Estimates for ideal, clean interfaces

formula; theory; remark; work of separation [J/m²]
film of Ni2Si(001) on Er(0001); estimated r²SCAN+rVV10; -; 3.93
film of FeRh(110) on Nb2B3(111); estimated r²SCAN+rVV10; -; 3.87
film of TiN(100) on FeP2(101); estimated r²SCAN+rVV10; this method failed a lab check: work of separation; 1.67
LiGaO2(100) (β-NaFeO2 structure) covered by Be(0001); estimated r²SCAN+rVV10; this method failed a lab check: a work of adhesion's change between two substrates; 1.8
I41/amd Sn(110) on Cmcm ScSi(010); estimated r²SCAN+rVV10; -; 1.61
film of CaMg2Sb2(10-11) on BaAgP(10-10); estimated r²SCAN+rVV10; -; 0.83
F-43m BeTe(110) on P3121 BeF2(10-11); estimated r²SCAN+rVV10; -; 0.44
film of TiB2(0001) on Ta3N5(001); estimated r²SCAN+rVV10; this method failed a lab check: work of separation; 4.79
film of Zr3AlN(001) on HfN(100); estimated r²SCAN+rVV10; -; 2.59
film of PdSb2(100) on cubic SrZrO3(100); estimated r²SCAN+rVV10; this method failed a lab check: work of separation; 0.68
Pm-3m CsAu(100) on F-43m TiNiSn(100); estimated r²SCAN+rVV10; -; 1.28
P63/mmc V2GaC(0001) on R-3m CsICl2(01-12); estimated r²SCAN+rVV10; this method failed a lab check: work of separation; 2.81
film of SiO2(001) [P4_12_12] on SrTe(100); estimated r²SCAN+rVV10; -; 1.58
Pm-3m HoRh(110) on P-3m1 SrMg2Bi2(10-11); estimated r²SCAN+rVV10; this method failed a lab check: work of separation; 1.29
film of hexagonal CdS(0001)A on rhombohedral InSe(0001); estimated r²SCAN+rVV10; -; 0.28
P42/mnm SnO2(101) on R-3m Sr3V2O8(0001); estimated r²SCAN+rVV10; -; 1
I4/mmm TiAl3(001) on P-3m1 Sm2O2S(01-11); estimated r²SCAN+rVV10; this method failed a lab check: work of separation; 1.62
Cmce BaSiN2(010) on Ia-3 Pr2O3(110); estimated r²SCAN+rVV10; -; 0.84
Pmn21 Ag3PS4(100) on Pnnm OsSb2(101); estimated r²SCAN+rVV10; -; 1.28
film of Pt(110) on CrSi2(10-10); estimated r²SCAN+rVV10; this method failed a lab check: work of separation; 5.14
P6/mmm BaAg5(10-10) on P63/mmc ScAl3C3(0001); estimated r²SCAN+rVV10; this method failed a lab check: work of separation; 1.91
film of Mo(110) on Gd2Sn2O7(110); estimated r²SCAN+rVV10; this method failed a lab check: work of separation; 1.5
film of Al(111) on Th3N4(0001); estimated r²SCAN+rVV10; this method failed a lab check: work of separation; 1.38
P6/mmm ThNi2(10-10) on R-3m NaInS2(10-11); estimated r²SCAN+rVV10; this method failed a lab check: work of separation; 1.87
film of Pt(111) on Sr2NI(0001); estimated r²SCAN+rVV10; this method failed a lab check: work of separation; 0.45
film of CrB(010) on HfSi2(021); estimated r²SCAN+rVV10; -; 4.18
film of Ru2Si(100) on Ge4As2Te7(0001); estimated r²SCAN+rVV10; this method failed a lab check: work of separation; 2.61
film of Ba2ZnSb2(110) on Ba2NF(01-12); estimated r²SCAN+rVV10; -; 0.7
film of Bi2Ir2O7(111) on Y3TaO7(110); estimated r²SCAN+rVV10; this method failed a lab check: work of separation; 2.09
B-terminated AlB2(0001) (aluminium diboride structure) covered by Li(110); estimated r²SCAN+rVV10; this method has passed no lab check, and failed one on pairs that react; 3.57
film of ScF3(110) on ZnAl2S4(110); estimated r²SCAN+rVV10; -; 0.74
film of monoclinic HfO2(11-1) on wurtzite CuI(10-10); estimated r²SCAN+rVV10; -; 0.46